formula; functional; remark; electron barrier [eV]
PtSi(100)/Ba2In2O5(100) contact; ML-r2SCAN+rVV10 with HSE06 band edges; this method failed a lab check; 0.67
NbPd3(001)/Si2CN4(100) contact; ML-r2SCAN+rVV10 with HSE06 band edges; this method failed a lab check; 2.96
LaZn(111)/AgScO2(01-12) contact; ML-r2SCAN+rVV10 with HSE06 band edges; this method failed a lab check; 0.76
Pt(111)/Bi2MgO6(101) contact; ML-r2SCAN+rVV10 with HSE06 band edges; this method failed a lab check; -0.72
VNi3(001)/OsP2(010) contact, lattice match 2; ML-r2SCAN+rVV10 with HSE06 band edges; this method failed a lab check; 0.12
CaAg(001)/Bi2O2Se(101) contact; ML-r2SCAN+rVV10 with HSE06 band edges; this method failed a lab check; -0.75
Co2FeGa(100)/RuSb2(101) contact; ML-r2SCAN+rVV10 with HSE06 band edges; this method failed a lab check; 0.23
TiAlN2(001) [rock salt (100)]/GeS(100) contact; ML-r2SCAN+rVV10 with HSE06 band edges; this method failed a lab check; 0.19
Fm-3m NbN(100) on Pm-3m K3AuO(110); ML-r2SCAN+rVV10 with HSE06 band edges; this method failed a lab check; 0.64
HfTe3(001)/ZnGa2O4(111) contact; ML-r2SCAN+rVV10 with HSE06 band edges; this method failed a lab check; 3.08
Ti3Al(0001)/Zr3N4(100) contact; ML-r2SCAN+rVV10 with HSE06 band edges; this method failed a lab check; 0.01
V2AlC(0001)/ZnGeAs2(110) contact; ML-r2SCAN+rVV10 with HSE06 band edges; this method failed a lab check; 0.37
Sn(101)/Pb2O3(10-1) contact; ML-r2SCAN+rVV10 with HSE06 band edges; this method failed a lab check; 0.30
PdGa(110)/ScPtSb(110) contact; ML-r2SCAN+rVV10 with HSE06 band edges; this method failed a lab check; 0.86
Ni3P(101)/tetragonal PbTiO3(100) contact; ML-r2SCAN+rVV10 with HSE06 band edges; this method failed a lab check; 0.75
Pa(101)/CdSnP2(110) contact; ML-r2SCAN+rVV10 with HSE06 band edges; this method failed a lab check; 0.23